formula, space group, method, efficiency of an ideal solar cell 0.5 μm thick by direct absorption [%]
monoclinic K₂W₂PtO₆, "C2/m, no. 12", ML-r2SCAN+U shifted to the HSE06 gap, 9.8
Ba3Sr3Se4O2, Pm, ML-r2SCAN+rVV10 shifted to the HSE06 gap, 2.2
Cs4LiTl2BiI6Br6, P-1, ML-r2SCAN+rVV10 shifted to the HSE06 gap, 18.9
MgHg2ZnSe4, P-1, ML-r2SCAN+rVV10 shifted to the HSE06 gap, 30.5
monoclinic MgAsSe₃, "C2/m, no. 12", ML-r2SCAN+rVV10 shifted to the HSE06 gap, 13.4
triclinic Tl₄H₁₂Au₃N₂₀, "P1̄, no. 2", ML-r2SCAN+rVV10 shifted to the HSE06 gap, 17.2
monoclinic BaScAgS₃, "P2₁/m, no. 11", ML-r2SCAN+rVV10 shifted to the HSE06 gap, 11.3
triclinic Tl₂Pd₃PtS₆, "P1̄, no. 2", ML-r2SCAN+rVV10 shifted to the HSE06 gap, 24.7
monoclinic C₄H₁₆Br₄CuN₂O₂, "C2/c, no. 15", ML-r2SCAN+rVV10 shifted to the HSE06 gap, 8.8
K2NaAgSe2, Ibam, ML-r2SCAN+rVV10 shifted to the HSE06 gap, 17.4
cubic Cs₂ThF₆, "Fm3̄m, no. 225", ML-r2SCAN+rVV10 shifted to the HSE06 gap, 0.0
monoclinic Na₂PaCuBr₅, "P2₁, no. 4", ML-r2SCAN+rVV10 shifted to the HSE06 gap, 6.7
Cd12PbSe10S4, P2/c, ML-r2SCAN shifted to the HSE06 gap, 19.1
triclinic LaTa₄Al₂BiO₁₆, "P1, no. 1", ML-r2SCAN shifted to the HSE06 gap+SOC, 0.0
CdMn2Br6, P-31m, ML-r2SCAN+U+rVV10 shifted to the HSE06 gap, 0.0
C2H5O, P21/c, ML-r2SCAN+rVV10 shifted to the HSE06 gap, 0.0
triclinic Mn₃ZnCd₄Bi₃Se₁₃, "P1, no. 1", ML-r2SCAN shifted to the HSE06 gap, 23.7
hexagonal LaF₃, "P6₃cm, no. 185", ML-r2SCAN shifted to the HSE06 gap, 0.0
orthorhombic ordered Sr₀.₁₂₅Ca₀.₈₇₅Rh₂O₄, "P2₁2₁2₁, no. 19", ML-r2SCAN shifted to the HSE06 gap, 11.8
monoclinic Cs₅PaS₆, "C2/m, no. 12", ML-r2SCAN shifted to the HSE06 gap, 3.7
monoclinic ordered Na₀.₅Li₁.₅O, "P2₁/m, no. 11", ML-r2SCAN shifted to the HSE06 gap, 0.0
orthorhombic SrLa₂ZnO₅, "Cmcm, no. 63", ML-r2SCAN shifted to the HSE06 gap, 0.1
triclinic CuTaPS₅, "P1̄, no. 2", ML-r2SCAN+rVV10 shifted to the HSE06 gap, 24.1
monoclinic ordered Cs₀.₅K₂Rb₁.₅CeSe₃O, "C2/m, no. 12", ML-r2SCAN+rVV10 shifted to the HSE06 gap, 13.0
monoclinic TlGaTeSe, "Cc, no. 9", ML-r2SCAN+rVV10 shifted to the HSE06 gap, 19.5
rhombohedral FrBe₂VF₈, "R3̄, no. 148", ML-r2SCAN+U shifted to the HSE06 gap, 0.1
ScHf(CN2)2N, P-1, ML-r2SCAN+rVV10 shifted to the HSE06 gap, 1.4
triclinic CaLa₂RuO₆, "P1̄, no. 2", ML-r2SCAN+U shifted to the HSE06 gap, 15.7
monoclinic C₄H₁₂N₂O₈SeU, "C2/m, no. 12", ML-r2SCAN shifted to the HSE06 gap, 0.0
Ba4Se3S, Cmmm, ML-r2SCAN+rVV10 shifted to the HSE06 gap, 4.0
orthorhombic SrMgCdAs₂, "Cmc2₁, no. 36", ML-r2SCAN+rVV10 shifted to the HSE06 gap, 26.6
rhombohedral ordered SnSe₀.₀₆₂₅S₁.₉₃₇₅, "R3m, no. 160", ML-r2SCAN shifted to the HSE06 gap, 13.4